Estimates, from a fitted model

Each compound, then its ML-estimated dielectric constant ε_∞
AlNiNd3S7 is 6.1
Sc0.86V0.14N0.86O0.13 is 7.3
HoSb2Cl9 is 3.75
Hg3Bi2O6 is 5.4
PrHO is 4.82
monoclinic Co2Rb6O5 (C2/m, No. 12) is 3.11
cubic TaCsO3 is 4.98
CoYbBaO4 is 4.66
Ce0.2Gd0.8S1.85 is 8.4
Fe12Mg2Ca2O22 is 5.3
Ca3.35Pr0.66P0.2Bi2.8 is 12.5
Sc2Al2BaO7 is 3.49
Al0.51Ga0.49N is 4.56
Co2Fe12Sr2O22 is 5.5
K0.8Rb0.2MnCl3 is 2.76
Zr0.09Ti0.91PbO3 is 5.8
Y3LaO6 is 3.71
Ni2Ga3Li12I9Cl16 is 3.20
Sc0.03Lu0.97TaO4 is 4.30
AlZnS3Ag is 5.1